Surrogate-model predictions

## Nb(110) on Au(100)
surrogate r²SCAN+rVV10 results
work of separation: 3.91 J/m²

## Cu$_{2}$GeSe$_{3}$(010) on Na$_{3}$OCl(110)
surrogate r²SCAN+rVV10 results
work of separation: 0.83 J/m²